GaBO3 (R-3c), (10-14) surface, from the bulk band edges by ML-HSE06 hybrid DFT -> IP 9.35 eV
Cd2ZnTe3 (Imm2), (110) surface, from the bulk band edges by ML-HSE06 hybrid DFT -> IP 5.69 eV
orthorhombic BaYAuTeSe2(010) slab (Cmcm), from the bulk band edges by ML-r2SCAN+rVV10 -> IP 2.52 eV
Ba9P4N2 (Cmc21), (010) surface, from the bulk band edges by ML-HSE06 hybrid DFT -> IP 2.82 eV
monoclinic Ba2CaMoO6(10-1) slab (P2_1/c), from the bulk band edges by ML-r2SCAN meta-GGA -> IP 5.98 eV
trigonal CaMg2As2(10-11) slab (P-3m1), from the bulk band edges by ML-r2SCAN+rVV10 -> IP 3.89 eV
Nd2CuS4 (P21/c), (001) surface, from the bulk band edges by ML-HSE06 hybrid DFT (remark: 4f levels left out) -> IP 5.75 eV
tetragonal silicon disulfide(001) slab (P4_2/nmc), from the bulk band edges by ML-HSE06 hybrid DFT -> IP 6.30 eV
Ba2PH (R-3m), (0001) surface, from the bulk band edges by ML-r2SCAN meta-GGA -> IP 3.24 eV
hexagonal BaSrO2(10-10) slab (P6_3/m), from the bulk band edges by ML-r2SCAN meta-GGA -> IP 3.14 eV
tetragonal AgMg2AlSe4(100) slab (I-42m), from the bulk band edges by ML-r2SCAN+rVV10 -> IP 6.94 eV
orthorhombic In2Fe4O9(100) slab (Pbam), from the bulk band edges by ML-r2SCAN+U -> IP 6.03 eV
monoclinic In2Zn(SO4)2·6H2O(100) slab (P2_1/c), from the bulk band edges by ML-r2SCAN meta-GGA -> IP 7.41 eV
tetragonal Ba3Lu2O6(001) slab (I4/mmm), from the bulk band edges by ML-HSE06 hybrid DFT -> IP 5.02 eV
orthorhombic Co2HfSnO6(010) slab (Pna2_1), from the bulk band edges by ML-r2SCAN+U -> IP 6.31 eV
orthorhombic KSi3As2P(010) slab (Pbam), from the bulk band edges by ML-HSE06 hybrid DFT -> IP 3.95 eV
monoclinic LiYSiO4(21-1) slab (P2_1/c), from the bulk band edges by ML-HSE06 hybrid DFT -> IP 8.08 eV
monoclinic calcium magnesium oxide(20-1) slab (C2/m), from the bulk band edges by ML-r2SCAN meta-GGA -> IP 4.71 eV
orthorhombic Rb2Al2P2O7(010) slab (Imm2), from the bulk band edges by ML-r2SCAN meta-GGA -> IP 4.95 eV
monoclinic Zn(InF4)2(10-1) slab (C2/m), from the bulk band edges by ML-HSE06 hybrid DFT -> IP 10.82 eV
monoclinic Bi2Se3O9(110) slab (C2/c), from the bulk band edges by ML-r2SCAN+rVV10 -> IP 6.79 eV
monoclinic BaLa2IrO6(O2) (P2/m), (201) facet, from the bulk band edges by ML-HSE06 hybrid DFT -> IP 6.24 eV
cubic RhInS(110) slab (P2_13), from the bulk band edges by ML-r2SCAN meta-GGA -> IP 4.84 eV
SrNdGaO4 (P21/c), (011) surface, from the bulk band edges by ML-r2SCAN meta-GGA (remark: 4f levels left out) -> IP 5.35 eV
orthorhombic Li3Mg2NbO6(011) slab (Fddd), from the bulk band edges by ML-r2SCAN meta-GGA -> IP 5.66 eV
Ca5Ga2Sb6 (Pbam), (100) surface, from the bulk band edges by ML-HSE06 hybrid DFT -> IP 2.96 eV
monoclinic C6H8ClCuN2(100) slab (C2/c), from the bulk band edges by ML-HSE06 hybrid DFT -> IP 4.84 eV
Ca2HfO4 (Pnma), (111) surface, from the bulk band edges by ML-HSE06 hybrid DFT -> IP 5.77 eV
orthorhombic indium monoselenide(100) slab (Pnnm), from the bulk band edges by ML-HSE06 hybrid DFT -> IP 6.68 eV
monoclinic Na2Pb3CeSe6(100) slab (C2/m), from the bulk band edges by ML-r2SCAN+rVV10 -> IP 4.90 eV
monoclinic H3C2SClO(22-1) slab (Cm), from the bulk band edges by ML-HSE06 hybrid DFT -> IP 6.93 eV
orthorhombic gadolinium borate(100) slab (Pnma), from the bulk band edges by ML-HSE06 hybrid DFT -> IP 7.53 eV